{"compound": "Ni2CoSe6", "space_group": "C2/m", "method": "ML-r2SCAN+rVV10", "imaginary dielectric function ε_2 (interband only) at 0.75 eV": 31.0}
{"compound": "hexagonal BiRhBa", "space_group": "P63/mmc", "method": "ML-r2SCAN+rVV10", "imaginary dielectric function ε_2 (interband only) at 0.75 eV": 18.2}
{"compound": "orthorhombic PdRh6Nb5", "space_group": "Immm", "method": "ML-DFT-r2SCAN", "imaginary dielectric function ε_2 (interband only) at 0.75 eV": 75}
{"compound": "tetragonal CuYCa2", "space_group": "P4/mmm", "method": "ML-DFT-r2SCAN", "imaginary dielectric function ε_2 (interband only) at 0.75 eV": 43.1}
{"compound": "tetragonal Al5NiU", "space_group": "P4/mmm", "method": "ML-DFT-r2SCAN", "imaginary dielectric function ε_2 (interband only) at 0.75 eV": 36.8}
{"compound": "hexagonal Cu11Ga3Mn4Te20", "space_group": "P63mc", "method": "ML-DFT-r2SCAN", "imaginary dielectric function ε_2 (interband only) at 0.75 eV": 10.3}
{"compound": "triclinic RhSi4P4", "space_group": "P1", "method": "ML-DFT-r2SCAN", "imaginary dielectric function ε_2 (interband only) at 0.75 eV": 18.2}
{"compound": "hexagonal Hf2TiC", "space_group": "P63/mmc", "method": "ML-DFT-r2SCAN", "imaginary dielectric function ε_2 (interband only) at 0.75 eV": 35.5}
{"compound": "trigonal Ge4NbWN8", "space_group": "P3m1", "method": "ML-DFT-r2SCAN", "imaginary dielectric function ε_2 (interband only) at 0.75 eV": 1.15}
{"compound": "monoclinic ordered Sc2NiSb0.5P0.5", "space_group": "Pm", "method": "ML-DFT-r2SCAN", "imaginary dielectric function ε_2 (interband only) at 0.75 eV": 30.4}
{"compound": "tetragonal Zn4Os3La", "space_group": "P4/mmm", "method": "ML-DFT-r2SCAN", "imaginary dielectric function ε_2 (interband only) at 0.75 eV": 39.9}
{"compound": "312 MAX phase Hf3C2Sn", "method": "ML-DFT-r2SCAN", "imaginary dielectric function ε_2 (interband only) at 0.75 eV": 25.9}
{"compound": "MnAg4Au4", "space_group": "I4/mmm", "method": "ML-DFT-r2SCAN", "imaginary dielectric function ε_2 (interband only) at 0.75 eV": 48.4}
{"compound": "orthorhombic Pd2Cd5Y", "space_group": "Immm", "method": "ML-DFT-r2SCAN", "imaginary dielectric function ε_2 (interband only) at 0.75 eV": 57}
{"compound": "HfMoRhAl", "space_group": "F-43m", "method": "ML-DFT-r2SCAN", "imaginary dielectric function ε_2 (interband only) at 0.75 eV": 31.5}
{"compound": "cubic CoMoCaTi", "space_group": "F-43m", "method": "ML-DFT-r2SCAN", "imaginary dielectric function ε_2 (interband only) at 0.75 eV": 43.8}
{"compound": "tetragonal Mn2GaSi4Ir5", "space_group": "P-4m2", "method": "ML-DFT-r2SCAN", "imaginary dielectric function ε_2 (interband only) at 0.75 eV": 28.3}
{"compound": "monoclinic Rh2Cd8N", "space_group": "C2/m", "method": "ML-r2SCAN+rVV10", "imaginary dielectric function ε_2 (interband only) at 0.75 eV": 38.7}
{"compound": "tetragonal MgRhFe2", "space_group": "P4/mmm", "method": "ML-DFT-r2SCAN", "imaginary dielectric function ε_2 (interband only) at 0.75 eV": 42.5}
{"compound": "monoclinic Rh2La2Ge", "space_group": "C2/c", "method": "ML-DFT-r2SCAN", "imaginary dielectric function ε_2 (interband only) at 0.75 eV": 38.9}
{"compound": "cubic Sn9Fe7Ga3Sc3", "space_group": "Pm-3m", "method": "ML-DFT-r2SCAN", "imaginary dielectric function ε_2 (interband only) at 0.75 eV": 48.6}
{"compound": "Y6Zr2Co7Ru2", "space_group": "P21/m", "method": "ML-DFT-r2SCAN", "imaginary dielectric function ε_2 (interband only) at 0.75 eV": 39.9}
{"compound": "orthorhombic IrPd5Hf2", "space_group": "Pbam", "method": "ML-DFT-r2SCAN", "imaginary dielectric function ε_2 (interband only) at 0.75 eV": 11.0}
{"compound": "monoclinic Co2AuAg8", "space_group": "C2/m", "method": "ML-DFT-r2SCAN", "imaginary dielectric function ε_2 (interband only) at 0.75 eV": 58}